# Output of a DFT surrogate for known or invented materials

compound & space group & theory & stiffness matrix element C12 [GPa] \\
\hline
PrDySb & I4/mmm & ML-r2SCAN+rVV10 & 52 \\
AuBiO₂ & C2, No. 5 & ML-r2SCAN+rVV10 & 36 \\
Ni₆ZrSi₆ & P6/mmm, No. 191 & ML-r2SCAN meta-GGA & 123 \\
Y3Ru2Ni9 & Immm & ML-r2SCAN meta-GGA & 116 \\
MnCoMg₁₄O₁₆ & Pmmm, No. 47 & ML-r2SCAN+U & 100 \\
Na₄Cs₄Sb & P3̄, No. 147 & ML-r2SCAN meta-GGA & 0 \\
Si₄H₇BiO₆ & Cc, No. 9 & ML-r2SCAN+rVV10 and r2SCAN & 10 \\
NiCa₂N₂ & I4/mmm, No. 139 & ML-r2SCAN meta-GGA & 51 \\
BiB₃O₆ & C2/m, No. 12 & ML-r2SCAN meta-GGA & 58 \\
DyBr₃O₉ & P2₁/c, No. 14 & ML-r2SCAN+rVV10 & 21 \\
Ba2Al2Te5 & C2/c & ML-r2SCAN+rVV10 & 18 \\
AlRu₂ZnNb₂ & Ibam, No. 72 & ML-r2SCAN meta-GGA & 154 \\
Fe₃GeAs₄ & Cmce, No. 64 & ML-r2SCAN meta-GGA & 43 \\
BaSrIn2Ge2 & P-3m1 & ML-r2SCAN meta-GGA & 28 \\
Pd₂LaO₄ & I4₁/a, No. 88 & ML-r2SCAN meta-GGA & 120 \\
Mo₃Li₄S₅ & P1̄, No. 2 & ML-r2SCAN+rVV10 & 34 \\
C₈H₂₄CdGe₄N₂S₁₀ & I4̄, No. 82 & ML-r2SCAN+rVV10 & 9 \\
Rh₃Ti₂Y & P4/mmm, No. 123 & ML-r2SCAN meta-GGA & 119 \\
Ni₃Zn₂Sb & Cmmm, No. 65 & ML-r2SCAN meta-GGA & 93 \\
ZnTiSc₂ & P4/mmm, No. 123 & ML-r2SCAN meta-GGA & 38 \\
ZrTa2Ti2Nb6Al14 & C2/m & ML-r2SCAN meta-GGA & 109 \\
Zn₆Sc₂Hf₁₅O₇ & P3̄m1, No. 164 & ML-r2SCAN+rVV10 & 95 \\
SnSc₃AsS & Pmmm, No. 47 & ML-r2SCAN meta-GGA & 40 \\
PtSn₃Ag₆NbCa₃ & Ibam, No. 72 & ML-r2SCAN meta-GGA & 50 \\